Estimates, from a fitted model

# ML-estimated Hill shear modulus [GPa]; ML-estimated Youngs modulus [GPa]; ML-estimated thermal conductivity κ [W/(m K)]; ML-estimated Debye temperature [K]; ML-estimated bulk modulus [GPa]
rhombohedral BaF₆Mn (R3̄) 23 58 1.94 290 46.4
CeNi2Si1.26Ge0.74 62 160 18.3 357 124
AuSn₀.₇In₀.₃ 19 56 34.8 146 79
CsPb 5.5 14 0.56 95.7 11.8
SmCr3 42 110 6.1 315 92
RbNiH3 16 42 15.1 257 28.1
Ag₀.₆Na₂.₄AlF₆ 25 64 1.51 397 55
hexagonal Si₀.₁₉Al₀.₈₁N (P6₃mc) 130 320 18.7 932 205
CaFeGe₂O₆ 49 120 3.68 447 108
CsFeI3 6.2 16 0.60 108 13.4
NO₂V 32 80 4.10 408 50
AlBTi 140 320 44.5 835 158
ordered As₀.₅Sb₄.₅Pt 37 100 1.99 228 81
GeH₂ 9 22 7.9 241 10.3
Ti₄.₅Fe₁.₅AlSiC₄ 120 300 8.3 700 185
GaOTi₂ 78 200 16.5 469 165
BMo₂Se 90 230 21.6 409 185
Pt₀.₉₂Fe₀.₀₈Se₂ 29 72 3.45 209 52
Fe₀.₉Li₀.₁As₂ 90 210 4.02 440 122
tetragonal Al₂BaGd₂O₇ (I4/mmm) 100 240 3.08 519 163
CaInPt₂ 37 100 49.3 214 112
Hf₀.₀₂Zr₀.₉₈C₀.₉₄ 170 400 32.7 702 223
KN₂NiRb 14 38 2.33 230 31.5
Pr₀.₉₅Dy₀.₀₅ 15 39 8.7 153 30.2